A fitted model's guesses for real and hypothetical materials

compound; theory; unrelaxed separation energy per unit area [J/m^2]
monolayer MoTe2 on NiTe2; ML-r2SCAN+rVV10; 0.3
Ag(110)–PtS2 monolayer interface; ML-r2SCAN+rVV10; 0.9
NiSi2(111)–BiOI monolayer interface; ML-r2SCAN+rVV10; 0.3
Ag(111)–HfS2 monolayer interface; ML-r2SCAN+rVV10; 0.7
Cu3Au(111)–MoTe2 monolayer interface; ML-r2SCAN+rVV10; 0.9
TiC(100)–WSe2 monolayer interface; ML-r2SCAN+rVV10; 0.4
AuAl2(111)–GaTe monolayer interface; ML-r2SCAN+rVV10; 0.4
monolayer GeS on Mg(0001); ML-r2SCAN+rVV10; 0.7